| Compound | Method | Remark | Static dielectric constant |
|---|---|---|---|
| amorphous In-Zn-Sn-Hf-O (cation ratio In:Zn:Sn:Hf = 63:23:11:3) | ML-r²SCAN | a learned potential made the glass | 15.8 |
| amorphous As90Zr10 oxide | ML-r²SCAN | a learned potential made the glass | 9.4 |
| amorphous Hf78Nb22 oxide | ML-r²SCAN | a learned potential made the glass | 20.2 |
| amorphous Sn-Zn-Ge-Zr-O (cation ratio Sn:Zn:Ge:Zr = 33:30:28:9) | ML-r²SCAN | a learned potential made the glass | 13.2 |
| amorphous Ta75Al18Si7 oxynitride with 18% N | ML-r²SCAN | a learned potential made the glass | 17.0 |
| amorphous antimony-tellurium-selenium-sulfur (24 at.% Sb, 39 at.% Te, 18 at.% Se and 19 at.% S) | ML-r²SCAN | a learned potential made the glass | 31.8 |
| amorphous Si22Zr12.9O56N9.1 | ML-r²SCAN | a learned potential made the glass | 9.4 |
| amorphous Al-Si-Mg-O (cation ratio Al:Si:Mg = 43:29:28) | ML-r²SCAN | a learned potential made the glass | 7.36 |
| amorphous Si-Al-Zn-O (cation ratio Si:Al:Zn = 47:27:26) | ML-r²SCAN | a learned potential made the glass | 6.64 |
| amorphous Zr-Hf-Al-O (cation ratio Zr:Hf:Al = 38:35:27) | ML-r²SCAN | a learned potential made the glass | 18.3 |
| amorphous tin-arsenic-selenium (35 at.% Sn, 25 at.% As and 40 at.% Se) | ML-r²SCAN | a learned potential made the glass | 27.5 |
| amorphous Si-doped PbO (17 cation % Si) | ML-r²SCAN | a learned potential made the glass | 18.0 |
| amorphous Si53La38Fe9 oxynitride with 34% N | ML-r²SCAN | a learned potential made the glass | 15.3 |
| amorphous Al28Ba20.2O31.1N20.7 | ML-r²SCAN | a learned potential made the glass | 13.7 |
| amorphous aluminum-carbon-nitrogen (39 at.% Al, 52 at.% C and 9 at.% N, mass density 2.359 g cm⁻³) | ML-r²SCAN | a learned potential made the glass | 12.4 |
| amorphous Si-Al-Sr-O (cation ratio Si:Al:Sr = 42:39:19) | ML-r²SCAN | a learned potential made the glass | 7.06 |
| amorphous Hf-Si-Al-O (cation ratio Hf:Si:Al = 48:27:25) | ML-r²SCAN | a learned potential made the glass | 11.3 |
| amorphous germanium-antimony-tellurium (8 at.% Ge, 56 at.% Sb and 36 at.% Te) | ML-r²SCAN | a learned potential made the glass | 41.8 |
| amorphous Sn-Ga-Si-Zn-O (cation ratio Sn:Ga:Si:Zn = 48:34:10:8) | ML-r²SCAN | a learned potential made the glass | 12.5 |
| amorphous Ge-doped Nb2O5 (6 cation % Ge) | ML-r²SCAN | a learned potential made the glass | 22.7 |
| amorphous germanium-silicon-selenium (34 at.% Ge, 12 at.% Si and 54 at.% Se) | ML-r²SCAN | a learned potential made the glass | 14.4 |
| amorphous Zr-doped Ga2O3 (8 cation % Zr) | ML-r²SCAN | a learned potential made the glass | 12.1 |
| amorphous Zr-doped Ta2O5 (22 cation % Zr) | ML-r²SCAN | a learned potential made the glass | 19.8 |
| amorphous Fe75Hf19Al6 oxide | ML-r²SCAN | a learned potential made the glass | 15.9 |
| amorphous Al66Ba19Si11Sr4 oxynitride with 12% N | ML-r²SCAN | a learned potential made the glass | 9.7 |
| amorphous Mg56Al44 oxide | ML-r²SCAN | a learned potential made the glass | 9.2 |
| amorphous Mg-Ta-O (cation ratio Mg:Ta = 60:40) | ML-r²SCAN | a learned potential made the glass | 14.7 |
| amorphous ITZO (In:Zn:Sn = 66:24:10) | ML-r²SCAN | a learned potential made the glass | 15.6 |
| amorphous Si41Ca25B19Al15 oxynitride with 23% N | ML-r²SCAN | a learned potential made the glass | 7.8 |
| amorphous Ti-Pb-O (cation ratio Ti:Pb = 73:27) | ML-r²SCAN | a learned potential made the glass | 30.4 |
| amorphous lead-sulfur (14 at.% Pb and 86 at.% S) | ML-r²SCAN | a learned potential made the glass | 9.9 |
| amorphous bismuth-silver-selenium (44 at.% Bi, 36 at.% Ag and 20 at.% Se) | ML-r²SCAN | a learned potential made the glass | 29.5 |